Surrogate-model predictions

Compound & Method & Work of interfacial separation [J/m2] \\
\hline
P21/c Pb2O3(10-1) on F-43m InP(100) & estimated r2SCAN+rVV10 & 2 \\
Pm-3m ZrRh3(111) on Fm-3m Pt(100) & estimated r2SCAN+rVV10 & 4.8 \\